Surrogate-model predictions

compound & space group & case & functional & remark & result \\
\hline
ferroelectric orthorhombic hafnium dioxide & - & interstitial vanadium neighboring interstitial cobalt & surrogate hybrid DFT (HSE06) & shallow levels aren't counted & (3-/4-) transition level above the valence band 5.86 eV \\
diamond cubic silicon & - & interstitial nitrogen neighboring substitutional zinc (N_i–Zn_Si) & ML-hybrid DFT (HSE06) & shallow levels aren't counted & (0/-) acceptor level above the valence band 0.48 eV \\
α-aluminium oxide & - & phosphorus on the oxygen site neighboring chlorine on the oxygen site (PO–ClO) & ML-predicted hybrid DFT (HSE06) & shallow levels aren't counted & (5+/4+) transition level above the valence band 0.43 eV \\
La2O3 & P-3m1 & Zr migration by the interstitial mechanism, hexagonal, charge +4 & estimated DFT (r2SCAN) & - & migration barrier 1.74 eV \\
B4 zinc(II) oxide & - & niobium on the zinc site neighboring aluminum on the zinc site (NbZn–AlZn) & estimated hybrid DFT (HSE06) & - & Eb (positive if bound) for (Al_Zn–Nb_Zn)^2+ formed from Al_Zn^+ + Nb_Zn^+ -0.5 eV \\
beta-gallia & C2/m & nitrogen on the oxygen site neighboring manganese on the gallium site (NO–MnGa) & ML-hybrid DFT (HSE06) & - & Eb (positive if bound) for (Mn_Ga–N_O)^0 formed from Mn_Ga^0 + N_O^0 0.17 eV \\
3C-gallium(III) phosphide & - & interstitial chlorine neighboring copper on the gallium site (Cl_i–Cu_Ga) & ML-hybrid DFT (HSE06) & - & Eb (positive if bound) for Fermi level in the middle of the gap 1.29 eV \\
wurtzite GaN & P63mc & Hf on Ga's site next to interstitial Ga & ML-predicted hybrid DFT (HSE06) & shallow levels aren't counted & (4+/2+) transition level below the conduction band 1.68 eV \\
β-silicon carbide & - & interstitial copper neighboring selenium on the carbon site (Cu_i–Se_C) & ML-estimated hybrid DFT (HSE06) & - & Eb (positive if bound) for Fermi level at the conduction band minimum 1.26 eV \\
periclase (magnesia) & - & tin on the magnesium site neighboring arsenic on the magnesium site (SnMg–AsMg) & ML-estimated hybrid DFT (HSE06) & - & Eb (positive if bound) for (As_Mg–Sn_Mg)^4+ formed from As_Mg^2+ + Sn_Mg^2+ -1.45 eV \\
sphalerite-type cadmium telluride & - & fluorine on the tellurium site neighboring chlorine on the tellurium site (FTe–ClTe) & ML-predicted hybrid DFT (HSE06) & shallow levels aren't counted & (2+/0) transition level above the valence band 1.21 eV \\
wurtzite aluminum nitride & P6_3mc & germanium on the aluminum site neighboring chlorine on the nitrogen site (GeAl–ClN) & ML-predicted hybrid DFT (HSE06) & - & Eb (positive if bound) for (Cl_N–Ge_Al)^- formed from Cl_N^0 + Ge_Al^- 1.62 eV \\
cuprite dicopper oxide & - & interstitial hydrogen neighboring arsenic on the copper site (H_i–As_Cu) & ML-predicted hybrid DFT (HSE06) & - & Eb (positive if bound) for (As_Cu–H_i)^+ formed from As_Cu^+ + H_i^0 1.12 eV \\
SiO2 (silicon dioxide) & P3_221 & hydrogen interstitial migration, α-quartz, q = +1 & estimated DFT (r2SCAN) & - & migration barrier 0.46 eV \\
monoclinic ZrO2 & P21/c & Ca on Zr's site next to In on Zr's site & estimated hybrid DFT (HSE06) & shallow levels aren't counted & (-/3-) transition level below the conduction band 3.54 eV \\
HfSiO4 & I41/amd & Br on O's site next to Sn on Si's site & ML-estimated hybrid DFT (HSE06) & - & Eb (positive if bound) for (Br_O–Sn_Si)^- formed from Br_O^- + Sn_Si^0 1.78 eV \\